TiV3Ga2 (001) in C2/m, monoclinic
functional: an ML model of the study of adsorption in HSE06+D4 (starting from r2SCAN+rVV10's structures)
HSE06-D4 E_ad of S: -2.83 eV

CaPt4Au (131) in Cmmm, orthorhombic
functional: ML-BEEF-vdW, on RPBE's structures
E_ads(H) from BEEF-vdW: -0.53 eV

Pr2VO4(AsO4) in I-4m2, tetragonal, (001) surface plane
functional: ML-RPBE
E_ads of OH (RPBE): 2.07 eV

ZrTi2Mn6Si6Pd3 in I4/mmm, (100) surface
functional: ML-RPBE
RPBE adsorption energy of H: -0.66 eV

TaPt3Cu (110) in C2/c, monoclinic
functional: ML-BEEF-vdW, on RPBE's structures
E_ads(H) from BEEF-vdW: -0.32 eV

ScNi9Si2 (210) in I41/amd, tetragonal
functional: ML-r2SCAN
meta-GGA (r2SCAN) adsorption energy for *F: -1.67 eV

L21 Ni2ZnGe (110)
functional: an ML model of the study of adsorption in HSE06 (starting from r2SCAN's structures)
HCOO adsorption energy (HSE06): -1.24 eV

FeTa2 (110) in Immm, orthorhombic
functional: ML-RPBE
RPBE adsorption energy of S: -2.92 eV

β-W (100)
functional: an ML model of the study of adsorption in HSE06+D4 (starting from r2SCAN+rVV10's structures)
HSE06-D4 E_ad of O: -2.09 eV

Ta2V6Ge6C (103) in P4/nmm, tetragonal
functional: ML-BEEF-vdW, on RPBE's structures
E_ads(H) from BEEF-vdW: -0.61 eV

ZnPd5 in P4/mmm, (113) surface
functional: ML-r2SCAN
meta-GGA (r2SCAN) adsorption energy for *O: 1.03 eV

MoSi62Sb (0001) in R3m, rhombohedral
functional: an ML model of the study of adsorption in HSE06+D4 (starting from r2SCAN's structures)
HSE06-D4 adsorption energy of CO: -1.27 eV

CaMgSi2O6 (101) in C2/c, monoclinic
functional: an ML model of the study of adsorption in HSE06 (starting from r2SCAN's structures)
H adsorption energy (HSE06): 1.14 eV

C12H14N4O3 (11-20) in P63, hexagonal
functional: ML-RPBE
RPBE adsorption energy of S: 0.52 eV

PdTiO2 (001) in Pmm2, orthorhombic
functional: ML-r2SCAN
meta-GGA (r2SCAN) adsorption energy for *H: -0.64 eV

SrNi3Si2 (10-10) in P63/mmc, hexagonal
functional: ML-RPBE
E_ads of CO (RPBE): -1.54 eV

Co2Te5 (0001) in P63/mmc, hexagonal
functional: ML-RPBE
RPBE adsorption energy of N: 2.22 eV

Co8Ga7 (001) in I4/mmm, tetragonal
functional: ML-RPBE
RPBE adsorption energy of N: 0.02 eV

LaRh2Ga3 (010) in Cmcm, orthorhombic
functional: ML-r2SCAN
meta-GGA (r2SCAN) adsorption energy for *O: -1.59 eV

YScRh2Ga4 (010) in Amm2, orthorhombic
functional: ML-RPBE
RPBE adsorption energy of C: 2.35 eV

K6TcP4 (10-12) in P63mc, hexagonal
functional: ML-BEEF-vdW, on RPBE's structures
E_ads(H) from BEEF-vdW: -0.32 eV

Pd3Bi2Te2 in C2/m, (001) surface
functional: ML-RPBE
E_ads of CO (RPBE): -0.17 eV

Ba5Ag2N2 in C2/m, (20-1) surface
functional: ML-r2SCAN
CH3 adsorption energy using the regularized-restored SCAN (r²SCAN) functional: 0.18 eV

Ni3Pt2B2 (131) in C2/m, monoclinic
functional: an ML model of the study of adsorption in HSE06+D4 (starting from r2SCAN's structures)
HSE06-D4 E_ad of H: -0.73 eV